Calculated results with some random noise added

Compound	Space group	Case	Theory	Remark	Binding energy (positive if they attract) (In_Hf(+1) + Mg_Hf(+1) → In_Hf–Mg_Hf(+2)) [eV]
monoclinic HfO₂	P2₁/c, #14	complex formed by In at the Hf position and Mg at the Hf position (InHf–MgHf)	approximate HSE	the host may rearrange around In_Hf–Mg_Hf(+2); the host may rearrange around In_Hf(+1); the host may rearrange around Mg_Hf(+1)	0.67